About these data: all values are estimated by a machine-learned model of the named method and are neither calculated nor measured. Some random noise has been added.

With exchange and correlation described by estimated DFT-r2SCAN, the separation energy per unit area (after relaxation, impurity kept on the side that minimizes the energy) for hafnium carbide (001) covered first with 0.60 ML of chlorine and then with titanium(0001) (remark: not checked against measurements) is about 0.4 J/m2.
The relaxed separation work (lower of the values for leaving the impurity on the film or on the substrate) that estimated DFT-r2SCAN assigns to the indium(101)-on-lithium fluoride (110) interface carrying 3.7e14 nitrogen atoms per square centimetre (remark: not checked against measurements) is about 0.5 J/m2.
Applied to the nickel(001)/PtCoO2(01-12) interface after the addition of 10.9 hydrogen atoms per square nanometre (remark: this method has passed no lab check, and failed one on pairs that react), estimated r2SCAN+rVV10 gives the relaxed film-substrate work of separation as about 2.3 J/m2.
Within estimated r2SCAN+rVV10, the work of separation (relaxed separated slabs minus the joined interface, per unit area, with the impurity on its preferred side) for nickel(111) bonded to Ta-terminated ε-TaN-structured tantalum nitride (0001) with an amount of nitrogen equivalent to 0.46 ML in between (remark: this method has passed no lab check, and failed one on pairs that react) comes to 3.0 J/m2.
This section concerns tin(100)/cobalt disilicide (110) with oxygen impurities at 5.9e14 cm⁻² between film and substrate (remark: this method has passed no lab check, and failed one on pairs that react), whose relaxed work of separation (impurity left on the energetically preferred surface) in estimated r2SCAN+rVV10 is 1.37 J/m2.
With estimated DFT-r2SCAN, the relaxed work of separation (cost per unit area of detaching the film, with the impurity on the more favourable face) for an interface holding 2.9e14 atoms/cm² of hydrogen between iron(110) and O-terminated PdCoO2(0001) (remark: not checked against measurements) is 2.80 J/m2.
This section concerns the silver(001)/dititanium nitride (101) interface with boron at a coverage of 0.40 ML (remark: not checked against measurements), whose film-substrate work of separation (including relaxation, with the impurity remaining on the surface where it is more stable) in estimated DFT-r2SCAN is about 2.2 J/m2.
